Estimates from a network trained on simulations for known or invented materials (not simulated directly):

Within ML-r²SCAN+U, K6V3Cr2InCl18 (C2) is found to have a mean electron mass of 10.3 electron masses.